Within ML-r2SCAN, Mg2ZnAs2S8 [P-3m1, #164] is found to have a mh (∥ ab) of 1.0 m_0.
Within ML-r2SCAN, HfMg4Si2Bi2As4Rh2 [I-42d] is found to have a mh (∥ ab) of 0.5 m_0.
RbZn4As3 [P4/mmm, #123] was studied in ML-r2SCAN, where its mh (∥ ab) equals 0.4 m_0.
Within ML-r2SCAN, NaCdAlF6 [P-31c, #163] is found to have a mh (∥ ab) of 17 m_0.
Within ML-r2SCAN, Na2CuPdF6 [I4/mmm] is found to have a mh (∥ ab) of 3 m_0.
SrZrSi3O9 [P-6c2, #188] was studied in ML-r2SCAN, where its mh (∥ ab) equals 10 m_0.
Within ML-r2SCAN+rVV10, Ba3Y4O9 [R-3] is found to have a mh (∥ ab) of 3 m_0.
Within ML-r2SCAN+U, MnGa2TiO6 [R3, #146] is found to have a mh (∥ ab) of 6 m_0.
Within ML-r2SCAN+U, TePBiO6 [P-3m1, #164] is found to have a mh (∥ ab) of 1.2 m_0.
Within ML-r2SCAN, K3NbO3Te [R3c] is found to have a mh (∥ ab) of 9 m_0.
KRbNa6Li6Ta2O12 [R-3m, #166] was studied in ML-r2SCAN, where its mh (∥ ab) equals 2.7 m_0.
Within ML-r2SCAN, Li2Cd(GeO3)2 [R-3] is found to have a mh (∥ ab) of 2.9 m_0.
Ba2Sr2Bi2O [I4/mmm] was studied in ML-r2SCAN+rVV10, where its mh (∥ ab) equals 0.21 m_0.
Within ML-r2SCAN+rVV10, Na4UNp3Se8 [R-3m, #166] is found to have a mh (∥ ab) of 1.5 m_0.
Sc3SBr7 [P3m1] was studied in ML-r2SCAN+rVV10, where its mh (∥ ab) equals 4 m_0.
Within ML-r2SCAN, KSn2(PO4)3 [R-3, #148] is found to have a mh (∥ ab) of 17 m_0.